Q: What does an ML model of a dielectric-dependent hybrid+SOC give for the interface of β-Ga₁.₅Al₀.₅O₃ with β-In₀.₅Al₁.₅O₃ (substrate: β-In₀.₅Ga₁.₅O₃(001)) (remark: this method failed a lab check)?
A: The valence band offset ΔEv (positive if lower in β-Al₁.₅In₀.₅O₃) is 0.38 eV.

Task: estimate the ML model of a dielectric-dependent hybrid+SOC result for the interface of PbZrO₃ with Ca₀.₅Ba₀.₅TiO₃ (substrate: SrHf₀.₅Ti₀.₅O₃(001)) (remark: this method failed a lab check).
Answer: valence band offset ΔEv (positive if lower in Ba₀.₅Ca₀.₅TiO₃) 0.67 eV